Surrogate-model predictions

4H-SiC [P63mc], vacancy-assisted diffusion of substitutional strontium on silicon sites, q = -2 by ML-HSE06 => migration barrier 4.06 eV
θ-Al2O3 [C2/m], interstitial silicon (Si_i) diffusion, q = +2 by estimated HSE06 => migration barrier 0.9 eV
zinc-blende ZnTe [F-43m], interstitial arsenic (As_i) diffusion, q = +3 by estimated r²SCAN => migration barrier 1.07 eV
monoclinic ZrO2 [P21/c], interstitial tin (Sn_i) diffusion, q = +2 by ML-estimated HSE06 => migration barrier 2.36 eV
zinc-blende CdTe [F-43m], vacancy-assisted diffusion of substitutional carbon on tellurium sites, q = -2 by ML-estimated r²SCAN => migration barrier 2 eV
Cu2O [Pn-3m], Cr migration by the interstitial mechanism, cuprite, charge +2 by surrogate r²SCAN => migration barrier 0.51 eV